Estimated by a model fitted to DFT

Crystal & Theory & Remark & Result \\
\hline
R-3m Ti5Al2C3(0001) on P63mc CdS(0001)A & ML-predicted r²SCAN+rVV10 & this method failed a lab check: work of separation & separation work 3.44 J/m2 \\
P6$_{3}$/mmc MnAs(10$\bar{1}$0)/I4mm BaSrTi$_{2}$O$_{6}$(110) [perovskite (100)] stack & ML-predicted r²SCAN+rVV10 & this method failed a lab check: work of separation & separation work 0.68 J/m2 \\
Pm$\bar{3}$n Nb$_{3}$Te(110)/Fm$\bar{3}$m CaF$_{2}$(110) stack & ML-predicted r²SCAN+rVV10 & this method failed a lab check: work of separation & separation work 1.07 J/m2 \\
P2$_{1}$/m Ir$_{4}$Si$_{5}$(10$\bar{1}$)/Pm$\bar{3}$n Cr$_{3}$Si(111) stack & ML-predicted r²SCAN+rVV10 & - & separation work 4.13 J/m2 \\
R$\bar{3}$m Bi(01$\bar{1}$2)/Pnma Co$_{2}$Si(001) stack & ML-predicted r²SCAN+rVV10 & - & separation work 1.99 J/m2 \\
P4$_{2}$/mnm MgF$_{2}$(100)/P$\bar{4}$3m Cu$_{3}$TaS$_{4}$(110) stack & ML-predicted r²SCAN+rVV10 & - & separation work 0.43 J/m2 \\
Fm$\bar{3}$m LuS(100)/Fd$\bar{3}$m LuRh$_{2}$(100) stack & ML-predicted r²SCAN+rVV10 & - & separation work 2.72 J/m2 \\
Pnma NiGe(101)/I4/mmm WSi$_{2}$(101) stack & ML-predicted r²SCAN+rVV10 & - & separation work 3.13 J/m2 \\
BaWO$_{4}$(101) with a Zn(0001) overlayer & ML-predicted r²SCAN+rVV10 & this method failed a lab check: a work of adhesion's change between two substrates & ideal work of separation (W$_{sep}$) 0.36 J/m2 \\
P$\bar{6}$m2 MoP(10$\bar{1}$0)/F$\bar{4}$3m CdTe(111)A stack & ML-predicted r²SCAN+rVV10 & this method failed a lab check: work of separation & separation work 0.65 J/m2 \\
Fm$\bar{3}$m ErAs(100)/P6$_{3}$/mmc InGaO$_{3}$(11$\bar{2}$0) stack & ML-predicted r²SCAN+rVV10 & this method failed a lab check: work of separation & separation work 1.98 J/m2 \\
P$\bar{3}$m1 MgCl$_{2}$(0001)/Cmcm InBr(010) stack & ML-predicted r²SCAN+rVV10 & - & separation work 0.2 J/m2 \\
Mo$_{2}$C(101) with a CoAl(110) overlayer & ML-predicted r²SCAN+rVV10 & this method has passed no lab check, and failed one on pairs that react & ideal work of separation (W$_{sep}$) 3.74 J/m2 \\
Pbcn V$_{2}$C(110)/Fm$\bar{3}$m Ar(110) stack & ML-predicted r²SCAN+rVV10 & this method failed a lab check: work of separation & separation work 0.22 J/m2 \\
P4/mmm Sr$_{2}$Nb$_{5}$O$_{9}$(001)/I4$_{1}$md TaP(001) stack & ML-predicted r²SCAN+rVV10 & - & separation work 2.44 J/m2 \\
Fm$\bar{3}$m TaN(100)/P4$_{2}$/nmc HgI$_{2}$(001) stack & ML-predicted r²SCAN+rVV10 & this method failed a lab check: work of separation & separation work 0.81 J/m2 \\
R-3c LaAlO3(01-12) on Pnma MoO3(100) & ML-predicted r²SCAN+rVV10 & - & separation work 0.52 J/m2 \\
VC(110) with an Ir(001) overlayer & ML-predicted r²SCAN+rVV10 & this method has passed no lab check, and failed one on pairs that react & ideal work of separation (W$_{sep}$) 5.55 J/m2 \\
Fm$\bar{3}$m ThN(100)/Fm$\bar{3}$m Li$_{2}$Te(110) stack & ML-predicted r²SCAN+rVV10 & this method failed a lab check: work of separation & separation work 0.7 J/m2 \\
Pbam Ti$_{9}$Se$_{2}$(010)/Fm$\bar{3}$m YSb(100) stack & ML-predicted r²SCAN+rVV10 & - & separation work 1.35 J/m2 \\
P2$_{1}$3 CoSi(110)/F$\bar{4}$3m AlP(110) stack & ML-predicted r²SCAN+rVV10 & this method failed a lab check: work of separation & separation work 1.54 J/m2 \\
P6$_{3}$/mmc Cd(0001)/P6$_{3}$/mmc Ti(10$\bar{1}$1) stack & ML-predicted r²SCAN+rVV10 & - & separation work 2.74 J/m2 \\
NbB(111) with a W(110) overlayer & ML-predicted r²SCAN+rVV10 & this method has passed no lab check, and failed one on pairs that react & ideal work of separation (W$_{sep}$) 5.25 J/m2 \\
Fm$\bar{3}$m Co(100)/Pm$\bar{3}$m TaIr$_{3}$(111) stack & ML-predicted r²SCAN+rVV10 & - & separation work 4.56 J/m2 \\